Predictions of a model fitted to DFT for materials that may not exist (not calculations)

* KTa$_{0.5}$Nb$_{0.5}$O$_3$–Ba$_{0.5}$Sr$_{0.5}$Hf$_{0.5}$Ge$_{0.5}$O$_3$ heterointerface (substrate: Ba$_{0.5}$Ca$_{0.5}$Sn$_{0.75}$Ti$_{0.25}$O$_3$(001)): an ML model of a dielectric-dependent hybrid + SOC (remark: this method failed a lab check) hole barrier from the first layer into the second 0.29 eV
* BaHf$_{0.75}$Sn$_{0.25}$O$_3$–lead metastannate heterointerface (substrate: CaHfO$_3$(001)): an ML model of a dielectric-dependent hybrid + SOC (remark: this method failed a lab check) hole barrier from the first layer into the second -0.93 eV
* β-In$_{0.25}$Ga$_{1.75}$O$_3$–β-Al$_{1.25}$Ga$_{0.75}$O$_3$ heterointerface (substrate: β-Ga$_2$O$_3$(−201)): an ML model of a dielectric-dependent hybrid + SOC (remark: this method failed a lab check) hole barrier from the first layer into the second 0.41 eV
* BaHf$_{0.5}$Ti$_{0.5}$O$_3$–strontium hafnate heterointerface (substrate: SrHfO$_3$(001)): an ML model of a dielectric-dependent hybrid + SOC (remark: this method failed a lab check) hole barrier from the first layer into the second 0.49 eV
* sodium niobate–SrZr$_{0.25}$Ti$_{0.75}$O$_3$ heterointerface (substrate: SrTiO$_3$(001)): an ML model of a dielectric-dependent hybrid + SOC (remark: this method failed a lab check) hole barrier from the first layer into the second -0.10 eV
* BaZrO3/YLuO3 on Sr0.5Pb0.5Zr0.25Hf0.75O3(001): an ML model of a dielectric-dependent hybrid + SOC (remark: this method failed a lab check) hole barrier from the first layer into the second -0.80 eV
* SrSn$_{0.25}$Ti$_{0.75}$O$_3$–Ba$_{0.5}$Pb$_{0.5}$Sn$_{0.25}$Ti$_{0.75}$O$_3$ heterointerface (substrate: AgTaO$_3$(001)): an ML model of a dielectric-dependent hybrid + SOC (remark: this method failed a lab check) hole barrier from the first layer into the second -0.78 eV
* NaTa$_{0.25}$Sb$_{0.75}$O$_3$–strontium hafnate heterointerface (substrate: NaNbO$_3$(001)): an ML model of a dielectric-dependent hybrid + SOC (remark: this method failed a lab check) hole barrier from the first layer into the second -0.48 eV
* β-Al$_{0.25}$In$_{0.25}$Ga$_{1.5}$O$_3$–β-Al$_{1.5}$Ga$_{0.5}$O$_3$ heterointerface (substrate: β-Ga$_2$O$_3$(−201)): an ML model of a dielectric-dependent hybrid + SOC (remark: this method failed a lab check) hole barrier from the first layer into the second 0.49 eV
* lead titanate–K$_{0.5}$Na$_{0.5}$Ta$_{0.25}$Nb$_{0.75}$O$_3$ heterointerface (substrate: KTaO$_3$(001)): an ML model of a dielectric-dependent hybrid + SOC (remark: this method failed a lab check) hole barrier from the first layer into the second 1.02 eV
* Sr0.5Ca0.5Zr0.75Ti0.25O3/CaHfO3 on KTa0.75Sb0.25O3(001): an ML model of a dielectric-dependent hybrid + SOC (remark: this method failed a lab check) hole barrier from the first layer into the second 0.10 eV
* lead zirconate–lead hafnate heterointerface (substrate: BaZr$_{0.5}$Sn$_{0.5}$O$_3$(001)): an ML model of a dielectric-dependent hybrid + SOC (remark: this method failed a lab check) hole barrier from the first layer into the second 0.00 eV
* lanthanum aluminate–Sr$_{0.5}$Ca$_{0.5}$Zr$_{0.5}$Hf$_{0.5}$O$_3$ heterointerface (substrate: LaAl$_{0.5}$Y$_{0.5}$O$_3$(001)): an ML model of a dielectric-dependent hybrid + SOC (remark: this method failed a lab check) hole barrier from the first layer into the second 0.59 eV
* β-In$_{0.5}$Ga$_{1.5}$O$_3$–β-Al$_{0.75}$Ga$_{1.25}$O$_3$ heterointerface (substrate: β-Ga$_2$O$_3$(010)): an ML model of a dielectric-dependent hybrid + SOC (remark: this method failed a lab check) hole barrier from the first layer into the second 0.01 eV
* β-Al$_{0.5}$Ga$_{1.5}$O$_3$–β-Al$_{1.25}$Ga$_{0.75}$O$_3$ heterointerface (substrate: β-Al$_{0.5}$In$_{0.25}$Ga$_{1.25}$O$_3$(010)): an ML model of a dielectric-dependent hybrid + SOC (remark: this method failed a lab check) hole barrier from the first layer into the second 0.15 eV
* BiAl0.75Sc0.25O3/BaSnO3 on AgTa0.25Sb0.75O3(001): an ML model of a dielectric-dependent hybrid + SOC (remark: this method failed a lab check) hole barrier from the first layer into the second 1.41 eV